Learned estimates of DFT results

[ML-r²SCAN] monoclinic In2AgTe7Au (C2/c): r²SCAN energy gap without spin-orbit interaction = 0.3 eV
[ML-r²SCAN] hexagonal AuSrSb (P63/mmc): Pugh ratio (K/G) = 1.8
[ML-r²SCAN+rVV10 shifted to the HSE06 gap] monoclinic C17H18O2 (P21): ideal solar conversion efficiency of a 0.5 micron thick PV cell without phonon-assisted absorption = 0 %
[ML-r²SCAN+rVV10] amorphous Hf0.61In0.31Si0.08O1.85 (remark: a learned potential made the glass): mean coordination of the cations = 5.9
[ML-r²SCAN] Zr8Co2Sn4NO7 (P-4m2): solar absorptance α_s (opaque) = 54 %
[ML-r²SCAN+rVV10] Sr3LaInS6 (R-3c), at 300 K: median group velocity of heat-carrying phonons = 2.4 km/s
[ML-r²SCAN] rhombohedral ordered CeTe0.5S0.5 (R3m): Debye characteristic temperature = 264 K
[ML-r²SCAN] Zr3CZn (Cmcm): imaginary part of the dielectric function at 633 nm = 16